Estimated by a model fitted to DFT

With estimated r2SCAN+rVV10, we obtain for Cu(111) on GeO2(101) (rutile structure) (remark: this method failed a lab check: a work of adhesion's change between two substrates) a work of interfacial separation per unit area of 1.59 J m-2.
Calculations on the monoclinic Ag2SiS3(001)/matlockite-type BaHBr(001) interface with estimated r2SCAN+rVV10 yield an interface separation energy of 0.46 J m-2.
Calculations on Fd-3m LuRh2(100) on Pnna GeAsSe(001) with estimated r2SCAN+rVV10 (remark: this method failed a lab check: work of separation) yield an interface separation energy of 1.75 J m-2.
With estimated r2SCAN+rVV10, we obtain for Pnnm OsAs2(101) on I4/mmm Ba2ZrO4(001) an interface separation energy of 0.82 J m-2.
With estimated r2SCAN+rVV10, we obtain for C2/m TaTe2(20-1) on I4/mmm La2O2Te(101) (remark: this method failed a lab check: work of separation) an interface separation energy of 0.66 J m-2.
Calculations on I4/mcm Mo2B(211) on Cmme Pb2OClF(010) with estimated r2SCAN+rVV10 (remark: this method failed a lab check: work of separation) yield an interface separation energy of 1.01 J m-2.
Calculations on a CuPd(110) coating on corundum-type Al2O3(11−20) with estimated r2SCAN+rVV10 (remark: this method failed a lab check: a work of adhesion's change between two substrates) yield a work of interfacial separation per unit area of 1.35 J m-2.
With estimated r2SCAN+rVV10, we obtain for the cubic TiC(100)/tetragonal BaHfN2(001) interface (remark: this method failed a lab check: work of separation) an interface separation energy of 1.16 J m-2.
Calculations on the cubic ZrC(100)/rhombohedral Y6WO12(01-12) interface with estimated r2SCAN+rVV10 (remark: this method failed a lab check: work of separation) yield an interface separation energy of 1.29 J m-2.
Calculations on Fm-3m ThN(100) on Pca21 HfO2(100) with estimated r2SCAN+rVV10 (remark: this method failed a lab check: work of separation) yield an interface separation energy of 2.46 J m-2.
Calculations on the orthorhombic SrSn(111)/hexagonal Sm(0001) interface with estimated r2SCAN+rVV10 yield an interface separation energy of 1.47 J m-2.
Calculations on the tetragonal TaO2(100)/orthorhombic NiSi(001) interface with estimated r2SCAN+rVV10 yield an interface separation energy of 1.42 J m-2.
Calculations on the hexagonal Zr(0001)/hexagonal LaCu2(10-11) interface with estimated r2SCAN+rVV10 yield an interface separation energy of 2.71 J m-2.
Calculations on a Zr(0001) coating on HfSi2(101) with estimated r2SCAN+rVV10 (remark: this method has passed no lab check, and failed one on pairs that react) yield a work of interfacial separation per unit area of 3.46 J m-2.
With estimated r2SCAN+rVV10, we obtain for the hexagonal Zr5Al3C(10-11)/orthorhombic PtSi(101) interface an interface separation energy of 3.55 J m-2.
With estimated r2SCAN+rVV10, we obtain for the CrSi2-type NbGe2(0001)/trigonal MgAl2C2(0001) interface (remark: this method failed a lab check: work of separation) an interface separation energy of 1.75 J m-2.